Formula, Space group, Theory, Hole mass [m_e]
cubic CdIr2S4, Fd-3m, ML-r2SCAN, 1.87